Provenance: each value below was estimated by a machine-learned model emulating the named method, and none was calculated or measured. Some random noise has been added.

Entry for one Al atom in place of a host Zn atom paired with a single O interstitial at nearest-neighbour distance in zinc-blende ZnSe: ML-predicted HSE06 defect binding energy (pair and separate parts all uncharged, positive means bound) = 2.7 eV.
Modelling amorphous Ta0.8B0.2O2.3 on Si3Ge(001) with an extra Fe atom between lattice sites at the interface (remark: an idealized interface; a learned potential made the glass) with ML-predicted r2SCAN, one finds that the interface segregation energy (referenced to the dopant inside the semiconductor, negative if the best interface site attracts it) is about -0.1 eV.
Q: What is the ML-predicted HSE06 pair binding strength (energy by which the neutral pair lies below its separate neutral constituents) for a single F adatom with a single Au adatom as its nearest neighbour in monolayer WS2? A: about 3.19 eV.
Entry for the O-on-F substitution directly beside Sc at a site normally held by Ca in fluorite CaF2: ML-predicted HSE06 pair stabilization energy (energy saved by combining two neutral defects into a neutral complex) = 5.4 eV.
Within the ML-predicted HSE06 approximation, the neutral-pair binding energy for Bi at a site normally held by S directly beside a single S vacancy in bulk 2H-WS2 takes the value 0.3 eV.
Our ML-predicted r2SCAN estimate of the dopant segregation energy (best interface site relative to the semiconductor interior, negative if the interface is preferred) for N on a host lattice site sitting between the amorphous Dy0.9Si0.1O1.55 film and the SiGe(001) surface (remark: an idealized interface; a learned potential made the glass) is about -1.7 eV.
For C at a site normally held by Si at the boundary between Si(001) and a film of TiIr3 (remark: an idealized interface), we find the ML-predicted r2SCAN interfacial segregation energy (energy at the preferred interface site, taking the semiconductor interior as zero) to be about -0.4 eV.
At the ML-predicted r2SCAN level, the bulk-to-interface segregation energy for Sn substituting for Si at the Si(001) face beneath a layer of Nb3Ge (remark: an idealized interface) is about -0.2 eV.
The ML-predicted r2SCAN data give the segregation energy (dopant energy at the best interface site minus that inside the semiconductor) for S on a host lattice site located at the Si(001)/HfNi2Si2 boundary (remark: an idealized interface) as -2.0 eV.
For the Sr/SiGe(001) interface with interstitial Ta (remark: an idealized interface), the interfacial segregation energy expected from ML-predicted r2SCAN is about -1.64 eV.
As for a single H interstitial with Mn occupying one Al site as its nearest neighbour in AlAs (F-43m) (remark: all defects neutral), the pairwise binding energy with ML-predicted HSE06 comes out at 1.5 eV.
For the relaxed work of separation (cost per unit area of detaching the film, with the impurity on the more favourable face) of the Ag(111)/W-ended WC(0001) (tungsten carbide structure) interface after the addition of 1 ML of O (remark: not checked against measurements), ML-predicted r2SCAN yields 0.45 J/m².
Modelling Ga substituting for Si where ZrVSi meets Si(001) (remark: an idealized interface) with ML-predicted r2SCAN, one finds that the dopant segregation energy (best interface site relative to the semiconductor interior, negative if the interface is preferred) is -0.9 eV.
Property: binding energy (cost of moving the two defects far apart, all species neutral); system: a pair of adjacent defects in silicon comprising one Ba atom in place of a host Si atom and a substitutional Ag atom; ML-predicted HSE06 value: about 1.8 eV.
